Surrogate-model predictions

According to ML-predicted HSE06, the Mg_{W}-V_{W} associate in tungstenite (WS2) (P6_3/mmc) has a complex binding energy (positive means attraction) for Mg_{W}′′ + V_{W}′ -> (Mg_{W}–V_{W})′′′ of 0.63 eV.

At the ML-predicted HSE06 level, the As_{O}-Li_{Zr} associate in m-ZrO2 shows a complex binding energy (positive means attraction) for As_{O}••••• + Li_{Zr}′′′ -> (As_{O}–Li_{Zr})•• of 5.04 eV.

According to surrogate HSE06, the B_{Zr}-Ta_{Hf} associate in ordered Hf0.5Zr0.5O2 (Pc) (ordered arrangement of the alloy atoms) has a complex binding energy (positive means attraction) for B_{Zr}′ + Ta_{Hf}× -> (B_{Zr}–Ta_{Hf})′ of 0.29 eV.

According to ML-HSE06, the Fe_{Ga}-Nb_{Ga} associate in hexagonal GaN has a complex binding energy (positive means attraction) for Fe_{Ga}′ + Nb_{Ga}× -> (Fe_{Ga}–Nb_{Ga})′ of 0.38 eV.

According to estimated HSE06, the La_{Al}-K_{i} associate in alpha-Al2O3 has a complex binding energy (positive means attraction) for La_{Al}• + K_{i}• -> (La_{Al}–K_{i})•• of 0.05 eV.

At the ML-predicted HSE06 level, the Ag_{In}-B_{In} associate in bixbyite In2O3 (Ia-3) shows a complex binding energy (positive means attraction) for Ag_{In}′′ + B_{In}× -> (Ag_{In}–B_{In})′′ of 0.27 eV.

According to ML-predicted HSE06, the V_{Y}-K_{i} associate in cubic Y2O3 has a complex binding energy (positive means attraction) for neutral pair from neutral constituents of 5.34 eV.

At the ML-predicted HSE06 level, As on Ge's site next to Mg on Ge's site in rutile GeO2 (P42/mnm) shows a complex binding energy (positive means attraction) for As_{Ge}• + Mg_{Ge}′ -> (As_{Ge}–Mg_{Ge})× of 0.78 eV.

According to ML-estimated HSE06, the complex formed by a Pd substitutional and the vanadium interstitial in diamond cubic Si has a complex binding energy (positive means attraction) for Pd_{Si}′ + vanadium_{i}• -> (Pd_{Si}–vanadium_{i})× of 1.47 eV.

At the estimated HSE06 level, the In_{Al}-Sn_{Al} associate in wurtzite AlN (P6_3mc) shows a complex binding energy (positive means attraction) for n-type limit, E_F = E_c of 0.12 eV.

According to estimated HSE06, the Lu_{Si}-Ti_{Hf} associate in zircon-type HfSiO4 has a complex binding energy (positive means attraction) for neutral pair from neutral constituents of 0.69 eV.

At the surrogate HSE06 level, the V_{O}-K_{i} associate in hexagonal La2O3 shows a complex binding energy (positive means attraction) for V_{O}• + K_{i}• -> (V_{O}–K_{i})•• of 0.04 eV.

At the surrogate HSE06 level, the P_{Hf}-Co_{i} associate in monoclinic HfO2 shows a complex binding energy (positive means attraction) for P_{Hf}• + Co_{i}• -> (P_{Hf}–Co_{i})•• of 0.74 eV.

At the ML-estimated HSE06 level, Cr on Si's site next to F on C's site in 4H-SiC (P63mc) shows a complex binding energy (positive means attraction) for Cr_{Si}× + F_{C}•• -> (Cr_{Si}–F_{C})•• of 1.41 eV.

According to ML-estimated HSE06, the C_{Si}-Sn_{Si} associate in β-Si3N4 has a complex binding energy (positive means attraction) for C_{Si}′′ + Sn_{Si}′′ -> (C_{Si}–Sn_{Si})′′′′ of -0.02 eV.

At the ML-predicted HSE06 level, the Mg_{Be}-Li_{i} associate in wurtzite BeO shows a complex binding energy (positive means attraction) for Mg_{Be}′′ + Li_{i}′ -> (Mg_{Be}–Li_{i})′′′ of 0.53 eV.